ML-HSE predicts that BaCa2V3F18 (#161) has an electronic permittivity of 2.2. ML-r2SCAN+rVV10 with HSE06 band edges predicts that Se_i in LiCd2InSe4 (#9) (in the growth that favours it most) (remark: further charges may be stable) has a formation energy with Fermi level in mid gap of 1.4 eV. ML-r2SCAN+rVV10 predicts that a film of tetragonal AlInAs2(100) [zincblende (110)] on cubic PbS(100), coincidence cell 2 (remark: this method failed a lab check) has a work of separation of 0.6 J/m². ML-r²SCAN predicts that Lu3Au3Bi4 (I-43d) (remark: without LO-TO splitting) has a highest zone-center phonon frequency of 148 cm⁻¹. ML-HSE gives Ge_P in BaMg2P2 (#164) (remark: further charges may be stable) a transition level above valence band (0/-1) of 0.8 eV. ML-r2SCAN on a learned potential's paths predicts that O vacancy (V_O) diffusion in magnesium antimonate (#60) (ion charge: -2, path: the easiest) has a migration barrier of 1.2 eV. ML-r²SCAN gives a (01-11) slab of K2ZrAs2O6 (#164) a surface energy of 0.4 J/m². ML-r2SCAN with hybrid band edges gives an a-Y0.6Si0.4O1.7 gate dielectric on 1L MoS2 (remark: a learned potential made the glass; this method failed a lab check) an electron barrier of 3.2 eV.